Estimates, from a fitted model

For each compound: ML-estimated Vickers hardness H_V [HV]; ML-estimated Young's modulus [GPa]; ML-estimated volume per atom [Å³]; ML-estimated Debye temperature Θ_D [K]; ML-estimated heat of formation [eV/atom]
As5Se4, 71 29.3 25.6 177 -0.10
Tm2CdSi2, 592 150 20.6 331 -0.68
TaMnCoGe, 938 242 13.12 362 -0.35
HoB6, 2349 203 9.71 614 -0.44
HfCd4N4, 617 139 14.63 318 -0.26
TbEuAgSe3, 173 66 25.4 205 -1.71
KAgNbS3, 168 43.0 23.1 211 -1.01
Pd0.43Rh0.57, 111 252 14.21 395 0.01
Cs2Se0.96Te0.04, 43.9 15.6 44.7 114 -1.33
NbAlB, 1184 334 12.51 643 -0.60
Li2SnC4O8, 284 44.4 11.85 347 -1.56
Rb2Sn(SiS3)2, 128 26.8 26.9 200 -1.05
Li3Si, 263 58 15.86 521 -0.25
Ta0.1V0.9C, 3269 464 9.47 872 -0.56
Ce2YCo, 167 37.9 26.6 152 -0.18
Si4.9Ni6B0.1, 983 217 11.61 486 -0.48
Ta0.8Re0.2, 475 241 17.23 289 -0.20
HfEu0.01Nb0.99Ti, 283 76 19.46 186 -0.05
V17Si31, 1238 344 12.78 780 -0.39
ScPt3B0.8C0.2, 701 206 14.19 275 -0.80
Li2CaO2, 371 158 10.67 720 -2.55
HoPr2NbO7, 811 184 13.96 423 -3.58
KCaBiSe3, 121 46.4 29.4 193 -1.23
Mn2.13Fe0.02Ir5B2, 672 271 12.32 296 -0.35
Co2PdGe, 446 158 12.56 328 -0.25
R-3m Nb2.84Os10.16, 848 473 14.77 378 -0.15
La2DyNbO7, 704 176 14.33 417 -3.62
BaSi0.6Ge1.4O5, 680 112 14.41 415 -2.67
MgIrO3, 1292 214 10.26 452 -1.74
SrInSbN2O10, 206 50 13.84 298 -1.19
Rh5C2, 705 230 11.76 380 0.01
Ir2.4Cr0.6Se4, 488 125 18.79 240 -0.42